These calculated values have been blurred a little, so none is exact

Within approximate DFT-HSE06, a pair made of a substitutional S impurity at the O site and a substitutional Li impurity at the Zn site in wurtzite zinc oxide [P6$_3$mc] (remark: Li_Zn probably holds its hole too weakly here; the host may rearrange around S_O(+2)) is found to have a pair binding energy for (Li$_{\mathrm{Zn}}$-S$_{\mathrm{O}}$)$^{+}$ formed from Li$_{\mathrm{Zn}}^{-}$ + S$_{\mathrm{O}}^{2+}$ (positive = bound) of 1.41 eV.